Approximate values from a learned model for materials that may not exist (not calculations).

## amorphous Y60Si36Ta4 oxynitride with 30% N
ML-DFT (r2SCAN) results
remark: a learned potential made the glass
estimated electronic band gap taking tail states into account: 3.3 eV

## Po9Te3Se3S (space group P3m1, no. 156)
ML-DFT (r2SCAN) results
Drude plasma frequency: 1.1 eV

## La8CoGa3 (10-10) (space group P63mc, no. 186)
ML-DFT (r2SCAN) results
γ_surf: 0.9 J/m2

## MgCsTeS (space group I212121), temperature: 300
ML-DFT (r2SCAN) results
direction-averaged phonon thermal conductivity of the isotopically pure crystal at 300 K from the Boltzmann transport equation with r2SCAN: 0.8 W/mK

## Ca2CuO2Cl (space group R-3m, no. 166)
ML-DFT (r2SCAN) results
electron effective mass: 1.1 m₀

## Ti (space group P6/mmm, no. 191), dilute limit of Cr doping
ML-DFT (r2SCAN) results
solution energy E_sol (elemental solute reference): 0.6 eV

## Sr3RhZn3 (space group C2/m, no. 12)
ML-r2SCAN+rVV10 results
K0: 35 GPa

## amorphous Al0.53Si0.41Sr0.06O1.157N0.346
ML-DFT (r2SCAN) results
remark: a learned potential made the glass
estimated electronic band gap taking tail states into account: 3.5 eV